| Compound | Method | Remark | Threshold voltage shift ΔVth [V] |
|---|---|---|---|
| amorphous SiO2–HfO2 dielectric stack incorporating a layer of Po–Mg–O with cation fractions of 75% Po and 25% Mg | ML-DFT (r2SCAN) | a learned potential made the glass; this method failed a lab check; the HfO2 is largely crystalline | -0.78 |
| amorphous SiO2–HfO2 dielectric stack incorporating a layer of In–Y–O with cation fractions of 50% In and 50% Y | ML-DFT (r2SCAN) | a learned potential made the glass; this method failed a lab check; the HfO2 is largely crystalline | -0.26 |
| amorphous SiO2–HfO2 dielectric stack incorporating a layer of Ra–Y–O with cation fractions of 75% Ra and 25% Y | ML-DFT (r2SCAN) | a learned potential made the glass; this method failed a lab check; the HfO2 is largely crystalline | -0.97 |
| amorphous SiO2–HfO2 dielectric stack incorporating a layer of Sn–In–O with cation fractions of 75% Sn and 25% In | ML-DFT (r2SCAN) | a learned potential made the glass; this method failed a lab check; the HfO2 is largely crystalline | -0.04 |
| amorphous SiO2–HfO2 dielectric stack incorporating a layer of Ce–Rb–O with cation fractions of 75% Ce and 25% Rb | ML-DFT (r2SCAN) | a learned potential made the glass; this method failed a lab check; the HfO2 is largely crystalline | -0.74 |
| a-SiO2/niobium oxide/a-HfO2 heterostructure | ML-DFT (r2SCAN) | a learned potential made the glass; this method failed a lab check; the HfO2 is largely crystalline | -0.24 |
| amorphous SiO2–HfO2 dielectric stack incorporating a layer of Al–Ta–O with cation fractions of 50% Al and 50% Ta | ML-DFT (r2SCAN) | a learned potential made the glass; this method failed a lab check; the HfO2 is largely crystalline | 0.06 |
| amorphous SiO2/HfO2 with an oxide layer of 75% Mo and 25% Mg | ML-DFT (r2SCAN) | a learned potential made the glass; this method failed a lab check; the HfO2 is largely crystalline | -0.25 |
| amorphous SiO2/HfO2 with an oxide layer of 75% Ge and 25% B | ML-DFT (r2SCAN) | a learned potential made the glass; this method failed a lab check; the HfO2 is largely crystalline | -0.11 |
| amorphous SiO2–HfO2 dielectric stack incorporating a layer of Cs–Te–O with cation fractions of 75% Cs and 25% Te | ML-DFT (r2SCAN) | a learned potential made the glass; this method failed a lab check; the HfO2 is largely crystalline | -1.83 |
| amorphous SiO2–HfO2 dielectric stack incorporating a layer of Ag–Nd–O with cation fractions of 75% Ag and 25% Nd | ML-DFT (r2SCAN) | a learned potential made the glass; this method failed a lab check; the HfO2 is largely crystalline | -0.89 |
| amorphous SiO2–HfO2 dielectric stack incorporating a layer of Mg–V–O with cation fractions of 75% Mg and 25% V | ML-DFT (r2SCAN) | a learned potential made the glass; this method failed a lab check; the HfO2 is largely crystalline | -0.27 |
| amorphous SiO2–HfO2 dielectric stack incorporating a layer of Pr–Mo–O with cation fractions of 75% Pr and 25% Mo | ML-DFT (r2SCAN) | a learned potential made the glass; this method failed a lab check; the HfO2 is largely crystalline | -0.48 |
| amorphous SiO2–HfO2 dielectric stack incorporating a layer of Nb–Tl–O with cation fractions of 75% Nb and 25% Tl | ML-DFT (r2SCAN) | a learned potential made the glass; this method failed a lab check; the HfO2 is largely crystalline | -0.43 |
| amorphous SiO2–HfO2 dielectric stack incorporating a layer of Zr–Pm–O with cation fractions of 75% Zr and 25% Pm | ML-DFT (r2SCAN) | a learned potential made the glass; this method failed a lab check; the HfO2 is largely crystalline | -0.21 |
| amorphous SiO2–HfO2 dielectric stack incorporating a layer of Ba–In–O with cation fractions of 50% Ba and 50% In | ML-DFT (r2SCAN) | a learned potential made the glass; this method failed a lab check; the HfO2 is largely crystalline | -0.91 |
| amorphous SiO2–HfO2 dielectric stack incorporating a layer of Al–Hg–O with cation fractions of 75% Al and 25% Hg | ML-DFT (r2SCAN) | a learned potential made the glass; this method failed a lab check; the HfO2 is largely crystalline | -0.34 |
| amorphous SiO2/HfO2 with an oxide layer of 75% Li and 25% Ga | ML-DFT (r2SCAN) | a learned potential made the glass; this method failed a lab check; the HfO2 is largely crystalline | -0.70 |
| amorphous SiO2–HfO2 dielectric stack incorporating a layer of Ho–Ta–O with cation fractions of 50% Ho and 50% Ta | ML-DFT (r2SCAN) | a learned potential made the glass; this method failed a lab check; the HfO2 is largely crystalline | -0.15 |
| amorphous SiO2/HfO2 with an oxide layer of 75% Te and 25% Ce | ML-DFT (r2SCAN) | a learned potential made the glass; this method failed a lab check; the HfO2 is largely crystalline | -0.74 |
| amorphous SiO2/HfO2 with an oxide layer of 75% Pr and 25% Zr | ML-DFT (r2SCAN) | a learned potential made the glass; this method failed a lab check; the HfO2 is largely crystalline | -0.49 |
| amorphous SiO2/HfO2 with an oxide layer of 75% Al and 25% Tm | ML-DFT (r2SCAN) | a learned potential made the glass; this method failed a lab check; the HfO2 is largely crystalline | 0.03 |
| amorphous SiO2/HfO2 with an oxide layer of 75% In and 25% Pr | ML-DFT (r2SCAN) | a learned potential made the glass; this method failed a lab check; the HfO2 is largely crystalline | -0.29 |
| amorphous SiO2–HfO2 dielectric stack incorporating a layer of Ta–V–O with cation fractions of 75% Ta and 25% V | ML-DFT (r2SCAN) | a learned potential made the glass; this method failed a lab check; the HfO2 is largely crystalline | -0.29 |